formula & space group & method & onset of direct absorption at 1 per μm [eV] \\
\hline
BaAg4VO(AsO4)4 & P4212 & ML-r2SCAN+U shifted to the HSE06 gap & 1.99 \\
SnLi$_2$Rb$_2$S$_4$ & P4$_2$/mcm & ML-r2SCAN+rVV10 shifted to the HSE06 gap & 3.76 \\
Sr3InN3 & P63/m & ML-r2SCAN shifted to the HSE06 gap & 1.54 \\
Nb$_3$Tl$_2$Br$_9$ & C2/m & ML-r2SCAN+rVV10 shifted to the HSE06 gap & 1.55 \\
Bi$_6$NiO$_{15}$P$_2$ & C2 & ML-r2SCAN shifted to the HSE06 gap + spin-orbit coupling & 3.75 \\
Np$_4$NaO$_{12}$ & P$\bar{1}$ & ML-r2SCAN+U shifted to the HSE06 gap & 3.04 \\
AgNa$_2$RbBr$_4$ & Cmcm & ML-r2SCAN+rVV10 shifted to the HSE06 gap & 4.20 \\
Fr$_2$SiS$_4$ & P2$_1$/c & ML-r2SCAN+rVV10 shifted to the HSE06 gap & 3.99 \\
TlAs$_4$O$_6$At & P6/mmm & ML-r2SCAN+rVV10 shifted to the HSE06 gap & 3.67 \\
Cu$_2$Sc$_2$SeS$_3$ & I$\bar{4}$2d & ML-r2SCAN shifted to the HSE06 gap & 2.79 \\
UNaI$_4$ & C2/m & ML-r2SCAN+rVV10 shifted to the HSE06 gap & 1.89 \\
Sn$_2$Ir$_2$VNb & Pm & ML-r2SCAN shifted to the HSE06 gap & 1.56 \\
Ca$_2$BiF$_9$ & C2 & ML-r2SCAN+U shifted to the HSE06 gap & 4.52 \\
PdCaBr$_6$ & P$\bar{3}$1c & ML-r2SCAN+rVV10 shifted to the HSE06 gap & 2.07 \\
PbCs$_6$Cl$_4$F$_4$ & C2 & ML-r2SCAN shifted to the HSE06 gap + spin-orbit coupling & 4.99 \\
Pa$_2$Li$_5$K$_5$O$_{10}$ & P2/m & ML-r2SCAN shifted to the HSE06 gap & 5.42 \\
Ba2OSe & Pmn21 & ML-r2SCAN+rVV10 shifted to the HSE06 gap & 3.12 \\
Sn$_6$O$_{11}$ & P$\bar{1}$ & ML-r2SCAN+U shifted to the HSE06 gap & 1.98 \\
MgCrRhO4 & Imma & ML-r2SCAN+U shifted to the HSE06 gap & 3.61 \\
La$_2$OSeF$_2$ & R$\bar{3}$m & ML-r2SCAN shifted to the HSE06 gap & 3.97 \\
hilgardite-type Sr$_2$B$_5$O$_9$Cl & - & ML-r2SCAN shifted to the HSE06 gap & 7.59 \\
C$_3$H$_6$BrLiFe$_2$ & P2$_1$/c & ML-r2SCAN+rVV10 shifted to the HSE06 gap & 2.98 \\
ICoO3 & P21/m & ML-r2SCAN shifted to the HSE06 gap & 3.34 \\
CaTlBrCl$_2$ & Cmcm & ML-r2SCAN shifted to the HSE06 gap + spin-orbit coupling & 4.63 \\